Estimates, from a fitted model

# ML-estimated band gap [electron volts]; ML-estimated bulk modulus [GPa]; ML-estimated thermal conductivity k [W/(m K)]
K9Fe2Ag3O9 2.1, 42.2, 1.39
HoV2O5 0.8, 152, 3.11
Cu1.72Hg0.116Zn1.044Sn0.99Se4 0.9, 60, 2.17
Mg0.57Ti2Zn0.43O5 3.3, 165, 3.06
N2H8CoCl4 3.6, 20.0, 1.74
Pb2ZnSe8 1.2, 30.5, 0.58
Al0.97In0.03N 5.7, 205, 41.4
SeS3 2.3, 10.5, 2.02
Li3Bi2Br9 2.7, 18.2, 0.403
Si2Ag2P2S11 2.9, 35.3, 0.99
SrCa3Y4Ti10O30 3.4, 178, 1.75
Ga3Co3Te3As4 0.63, 81, 6.0
Na1.2Ag0.8CdGeS4 2.6, 42.1, 0.72
Sb1.4Bi0.6O3 (Pccn, no. 56) 2.9, 33.8, 1.61
BaScCu0.94Ag0.06S3 2.1, 63, 1.32
Ag0.3Cu2.7SbS4 (I-42m, no. 121) 0.9, 70, 1.93